ordered Sr₀.₂₅Ca₀.₇₅SnSbPt₂ (Pmmm); ML-r2SCAN; cohesive energy with SOC 4.37 eV atom⁻¹
Mg₂In₈Ge (Immm); ML-r2SCAN; cohesive energy with SOC 2.26 eV atom⁻¹
Ta₃Ga₂ (P4/mbm); ML-r2SCAN; cohesive energy with SOC 6.01 eV atom⁻¹
MgZr₂Rh₂ (P4/mbm); ML-r2SCAN; cohesive energy with SOC 5.37 eV atom⁻¹
HfTi3Sb (C2/m); ML-r2SCAN; cohesive energy with SOC 4.79 eV atom⁻¹
CoRhGe₂ (Pmc2₁); ML-r2SCAN; cohesive energy with SOC 4.64 eV atom⁻¹
C₁₁H₂₀NbAtN₄O (P1̄); ML-r²SCAN+rVV10; cohesive energy with SOC 4.44 eV atom⁻¹
ZnCdAsO₆ (P312); ML-r2SCAN; cohesive energy with SOC 3.64 eV atom⁻¹
ordered PtZr₀.₅Ti₀.₅ (P6₃/mmc); ML-r2SCAN; cohesive energy with SOC 6.22 eV atom⁻¹
Co3RhNi2 (Cmmm); ML-r2SCAN; cohesive energy with SOC 4.71 eV atom⁻¹
Ba4Sr6Mg4Zn3In6 (I4/mmm); ML-r2SCAN; cohesive energy with SOC 2.27 eV atom⁻¹
Ba3InSn2O9 (P-3m1); ML-r2SCAN; cohesive energy with SOC 5.02 eV atom⁻¹
Ba₄HfNb₉O₁₈ (P4/mmm); ML-r2SCAN; cohesive energy with SOC 6.71 eV atom⁻¹
YMg₃Zn₄ (P4/mmm); ML-r2SCAN; cohesive energy with SOC 2.06 eV atom⁻¹
Si₃Bi₂As₆ (C2/m); ML-r²SCAN+rVV10; cohesive energy with SOC 3.29 eV atom⁻¹
Sr2GeTeSe5 (Cmc21); ML-r²SCAN+rVV10; cohesive energy with SOC 3.72 eV atom⁻¹
Ti₂Rh₃In₂ (R3̄m); ML-r2SCAN; cohesive energy with SOC 4.96 eV atom⁻¹
Te₃Se₄ (Fd3̄m); ML-r2SCAN; cohesive energy with SOC 2.12 eV atom⁻¹
YAuAl4Pb2 (R-3m); ML-r2SCAN; cohesive energy with SOC 3.52 eV atom⁻¹
La₃Al₄As₂ (C2/m); ML-r2SCAN; cohesive energy with SOC 4.42 eV atom⁻¹
NiLa₂Pt₅ (I4/mmm); ML-r2SCAN; cohesive energy with SOC 5.55 eV atom⁻¹
CaAsP3 (Pnma); ML-r2SCAN; cohesive energy with SOC 3.63 eV atom⁻¹
RaLa₂OsO₆(O₂) (P2/m); ML-r2SCAN; cohesive energy with SOC 5.82 eV atom⁻¹
PtAlSi (F4̄3m); ML-r2SCAN; cohesive energy with SOC 5.28 eV atom⁻¹